Surrogate-model predictions

TiO2(100) [P42/mnm]/ZrSe3(001) [P21/m]; ML-predicted r²SCAN+rVV10; interfacial work of separation: 0.2 J m⁻²
Co2MnSi(111) [Fm-3m]/FePd(001) [P4/mmm]; ML-predicted r²SCAN+rVV10; interfacial work of separation: 5 J m⁻²
Li3P(0001) [P63/mmc]/GaS(0001) [P63/mmc]; ML-predicted r²SCAN+rVV10; interfacial work of separation: 0.4 J m⁻²
Ca3PN(110) [Pm-3m]/SiO2(01-11) [P3221]; ML-predicted r²SCAN+rVV10; interfacial work of separation: 1.9 J m⁻²
MoO2(100) [P42/mnm]/NdPt2(110) [Fd-3m]; ML-predicted r²SCAN+rVV10; interfacial work of separation: 2.1 J m⁻²
CsAuCl3(112) [I4/mmm]/BaZrO3(110) [Pm-3m]; ML-predicted r²SCAN+rVV10; interfacial work of separation: 0.7 J m⁻²
I4/mcm Mo5Ge3(110) on Fd-3m MgCu2(111); ML-predicted r²SCAN+rVV10; interfacial work of separation: 3.2 J m⁻²
SrO(100) [Fm-3m]/CuBSe2(110) [I-42d]; ML-predicted r²SCAN+rVV10; interfacial work of separation: 0.3 J m⁻²